Within ML-r2SCAN+rVV10, amorphous Si69B27Na4 oxynitride with 36% N (remark: a learned potential made the glass) is found to have a formation energy of -2.1 eV/atom.